Machine-learning estimates, not calculations

Q: What does ML-predicted r²SCAN+rVV10 give for PtIn2(111) on Co2MnGa(100)?
A: The separation work is 2.62 J/m^2.

Q: What does ML-predicted r²SCAN+rVV10 give for hexagonal Si3N4(10-10) on SrCN2(01-12)?
A: The separation work is 1.46 J/m^2.

Task: estimate the ML-predicted r²SCAN+rVV10 result for Fd-3m ZrW2(100) on Fm-3m HfC(100).
Answer: separation work 3.82 J/m^2

Task: estimate the ML-predicted r²SCAN+rVV10 result for IrO2(110) on AlSb(100) (remark: this method failed a lab check: work of separation).
Answer: separation work 2.89 J/m^2

Task: estimate the ML-predicted r²SCAN+rVV10 result for Al(110) on Sn(101).
Answer: separation work 1.28 J/m^2

Task: estimate the ML-predicted r²SCAN+rVV10 result for GeSe(001) on ZnAs2(100).
Answer: separation work 0.43 J/m^2

Task: estimate the ML-predicted r²SCAN+rVV10 result for P63/mmc AuSn(0001) on Fm-3m K2Se(110) (remark: this method failed a lab check: work of separation).
Answer: separation work 0.82 J/m^2

Q: What does ML-predicted r²SCAN+rVV10 give for Pm-3m CoGa(110) on Fm-3m ThGe(100)?
A: The separation work is 2.32 J/m^2.

Q: What does ML-predicted r²SCAN+rVV10 give for TiSe(10-10) on NbIr(101)?
A: The separation work is 2.39 J/m^2.

Task: estimate the ML-predicted r²SCAN+rVV10 result for AlF3(11-20) on Rb2SnCl6(110).
Answer: separation work 0.55 J/m^2

Q: What does ML-predicted r²SCAN+rVV10 give for I4/mmm TaNi2(001) on R-3 Y6WO12(01-12) (remark: this method failed a lab check: work of separation)?
A: The separation work is 1.65 J/m^2.

Q: What does ML-predicted r²SCAN+rVV10 give for Zr(10-11) on HfC(100)?
A: The separation work is 3.23 J/m^2.

Q: What does ML-predicted r²SCAN+rVV10 give for hexagonal C(0001) on TaN(10-10) (P-6m2)?
A: The separation work is 0.53 J/m^2.

Task: estimate the ML-predicted r²SCAN+rVV10 result for cubic La(111) on GaP(111)B (remark: this method failed a lab check: work of separation).
Answer: separation work 2.73 J/m^2

Task: estimate the ML-predicted r²SCAN+rVV10 result for Cmcm CaTi2O4(001) on Fm-3m Au(110).
Answer: separation work 2.01 J/m^2

Task: estimate the ML-predicted r²SCAN+rVV10 result for ZnIn2Te4(100) on Si(100).
Answer: separation work 1.13 J/m^2

Task: estimate the ML-predicted r²SCAN+rVV10 result for Pt2Si3(0001) on Ir(100).
Answer: separation work 4.65 J/m^2

Task: estimate the ML-predicted r²SCAN+rVV10 result for Ti3InN(110) on Nb(111).
Answer: separation work 4.62 J/m^2

Q: What does ML-predicted r²SCAN+rVV10 give for Ta2GaC(0001) on Nb2B3(010)?
A: The separation work is 4.68 J/m^2.

Q: What does ML-predicted r²SCAN+rVV10 give for I4/mmm ZrAl3(001) on Ibam SiS2(110) (remark: this method failed a lab check: work of separation)?
A: The separation work is 0.6 J/m^2.

Task: estimate the ML-predicted r²SCAN+rVV10 result for Fm-3m Cu(110) on P2/c GdTaO4(11-1) (remark: this method failed a lab check: work of separation).
Answer: separation work 0.94 J/m^2

Task: estimate the ML-predicted r²SCAN+rVV10 result for R-3m Sb2Te2Se(0001) on I4/mmm Cs2HgO2(101).
Answer: separation work 0.21 J/m^2

Task: estimate the ML-predicted r²SCAN+rVV10 result for Ru7B3(0001) on hexagonal Si3N4(0001) (remark: this method failed a lab check: work of separation).
Answer: separation work 3.91 J/m^2

Task: estimate the ML-predicted r²SCAN+rVV10 result for Pd13Te3(111) on Zr2Ni(110).
Answer: separation work 4.52 J/m^2

Q: What does ML-predicted r²SCAN+rVV10 give for VTc(110) on Rb2P3(111) (remark: this method failed a lab check: work of separation)?
A: The separation work is 1.89 J/m^2.

Task: estimate the ML-predicted r²SCAN+rVV10 result for I41/amd MoB(001) on Fd-3m C(111) (remark: this method failed a lab check: work of separation).
Answer: separation work 5.29 J/m^2

Task: estimate the ML-predicted r²SCAN+rVV10 result for Cmcm YGe3(021) on P4/nmm HfSiS(001).
Answer: separation work 0.49 J/m^2

Task: estimate the ML-predicted r²SCAN+rVV10 result for P21212 Pd7Se4(100) on P4/nmm WO3(001) (remark: this method failed a lab check: work of separation).
Answer: separation work 0.65 J/m^2

Q: What does ML-predicted r²SCAN+rVV10 give for Cd(10-11) on Al(110)?
A: The separation work is 1.39 J/m^2.

Q: What does ML-predicted r²SCAN+rVV10 give for Rh(111) on TaN-ended Ta2N(−12−11) (ε-Fe2N structure) (remark: this method has passed no lab check, and failed one on pairs that react)?
A: The ideal work of separation (W_sep) is 5.18 J/m^2.

Task: estimate the ML-predicted r²SCAN+rVV10 result for Zr5Te4(110) on BiTi8O7(010).
Answer: separation work 1.09 J/m^2

Task: estimate the ML-predicted r²SCAN+rVV10 result for PdCu3(100) on Zr(0001).
Answer: separation work 4.18 J/m^2